Estimates, from a fitted model

# ML-estimated band gap [electron-volts]; ML-estimated thermal conductivity [W/(m K)]; ML-estimated Debye temperature θ_D [K]; ML-estimated static dielectric constant
Ce$_{0.8}$La$_{0.2}$O$_{1.885}$ is 3.22 6.5 439 24
ZnTe$_{0.5}$Se$_{0.5}$ is 2.23 6.9 249 10
ordered K$_{0.5}$Li$_{3.5}$O$_4$Si is 7.15 2.28 650 7.1
BaBe2P2 is 1.17 4.01 431 19
CsSb$_{0.7}$W$_{0.3}$O$_6$ is 3.33 1.08 211 7.8
Ba$_2$Co$_2$Te$_2$O$_{11}$ is 2.05 3.21 350 11
YbCr$_{0.3}$Sc$_{0.7}$O$_3$ is 3.19 3.12 482 21
SrHoTlTe3 is 1.50 0.76 159 17
K3La0.98Ce0.02P2O8 is 7.58 1.78 399 10
H$_2$O$_{13}$V$_6$ is 1.11 2.52 477 12
Si$_3$N$_{3.95}$O$_{0.05}$ (P6$_3$/m) is 5.27 62 959 7.6
NaGdS$_3$ is 2.20 1.31 245 13
La3Si3O10F (P21/c) is 6.92 2.19 468 12
NaP3H2O9 is 7.61 1.65 409 5.3
La4AlSbS9 is 2.30 0.80 274 19
LiSbAs$_2$Se$_6$ is 1.24 0.75 177 34
GdSi$_6$Te$_8$ (R$\bar{3}$) is 1.00 1.41 202 18
Cd$_{0.7}$Zn$_{0.3}$Te is 1.70 2.57 176 10
K2O0.96F0.04 is 2.93 2.55 297 8
AgGaSTe is 1.88 0.90 205 10
Cr$_4$Ag$_2$Se$_7$ is 0.81 1.37 188 13
In$_{0.7}$Ga$_{0.3}$P is 1.71 15.7 335 12
PbBi$_{0.03}$Sb$_{1.97}$Te$_4$ is 0.23 0.93 166 270
Au$_2$Zn$_4$I$_5$S$_4$ is 2.17 1.12 157 9
TiCo$_{0.75}$Cd$_{0.25}$O$_3$ is 2.03 2.37 550 36
Na$_2$Cd(SnSe$_3$)$_2$ is 2.12 0.88 157 10
Li$_2$GeSe$_3$ is 2.17 2.30 228 9
KV3(SO6)2 is 1.85 2.55 423 8
Bi$_{7.28}$Ga$_{18.72}$S$_{38}$ is 1.95 1.28 244 19
SrTeSe$_{0.2}$S$_{3.8}$ is 2.07 0.79 219 14
LiAgSe is 1.22 1.02 231 15
GaP$_{0.9}$Si$_{0.1}$ is 1.96 16.9 422 12